Values estimated by a neural network:

Formula & Space group & Theory & Remark & Highest phonon wavenumber at q = 0 (without LO–TO splitting) [cm⁻¹] \\
\hline
K2FeSe2 & Immm & ML-r2SCAN+rVV10 & without LO-TO splitting & 242 \\
Ga4GeAs2Se & I-42m & ML-r2SCAN+rVV10 & without LO-TO splitting & 291 \\
MgHgO2 & R-3m & ML-DFT (r2SCAN) & without LO-TO splitting & 693 \\
Ni4Th3Sb4 & I-42m & ML-r2SCAN+rVV10 & without LO-TO splitting & 208 \\
PtMn3 & Pm-3n & ML-DFT (r2SCAN) & without LO-TO splitting & 255 \\
Ga4Sr3O9 & P-1 & ML-r2SCAN0 & without LO-TO splitting & 795 \\
K5AsS4F2 & Amm2 & ML-DFT (r2SCAN) & without LO-TO splitting & 469 \\
ThBiAcO6 & Imm2 & ML-DFT (r2SCAN) & without LO-TO splitting & 613 \\
NpY4SrCs3S10 & I4/mmm & ML-r2SCAN+rVV10 & without LO-TO splitting & 320 \\
NiBaP2O7 & C2 & ML-r2SCAN+U & without LO-TO splitting & 1158 \\
LaP2 & P21/c & ML-r2SCAN+rVV10 & without LO-TO splitting & 432 \\
TiCaSO6 & P312 & ML-DFT (r2SCAN) & without LO-TO splitting & 847 \\
Hf2La2O7 & Fd-3m & ML-r2SCAN+rVV10 & without LO-TO splitting & 753 \\
Sb2SO5 & Cm & ML-DFT (r2SCAN) & without LO-TO splitting & 1031 \\
CaPdSe2O6 & C2/c & ML-DFT (r2SCAN) & without LO-TO splitting & 836 \\
VNaO3 & P4mm & ML-r2SCANh & without LO-TO splitting & 908 \\
InAgTeS & Cc & ML-r2SCAN+rVV10 & without LO-TO splitting & 306 \\
CaHfGe2S6 & Pnma & ML-r2SCAN+rVV10 & without LO-TO splitting & 412 \\
Re2Cr3Al6C7 & P3m1 & ML-DFT (r2SCAN) & without LO-TO splitting & 878 \\
Pb3SnAu4 & P31m & ML-r2SCAN+rVV10 & without LO-TO splitting & 132 \\
Ni5Tc3Ti8 & Pm-3m & ML-DFT (r2SCAN) & without LO-TO splitting & 317 \\
P3GaN4 & Cm & ML-DFT (r2SCAN) & without LO-TO splitting & 1059 \\
ULa2K3Se6 & C2/m & ML-r2SCAN+rVV10 & without LO-TO splitting & 173 \\
CoNa3O4 & Pmn21 & ML-r2SCAN+U & without LO-TO splitting & 760 \\
SnGa7Al3O17 & Cmce & ML-hybrid DFT (HSE06) & without LO-TO splitting & 876 \\
BiAsO3 & I-4 & ML-DFT (r2SCAN) & without LO-TO splitting & 742 \\
AgGa3Cd2Ge2Sb2Se8 & P21/c & ML-HSEsol & without LO-TO splitting & 277 \\
RbBaPuO4 & I4mm & ML-r2SCAN+U & without LO-TO splitting & 589 \\
Ba4AgYS8 & R3m & ML-DFT (r2SCAN) & without LO-TO splitting & 418 \\
Na2CuVS4 & Fddd & ML-r2SCAN+rVV10 & without LO-TO splitting & 485 \\
Hg3KRb4F12 & Im-3m & ML-DFT (r2SCAN) & without LO-TO splitting & 450 \\
Mg10Si3O14(OH)4 & Pnnm & ML-DFT (r2SCAN) & without LO-TO splitting & 3411 \\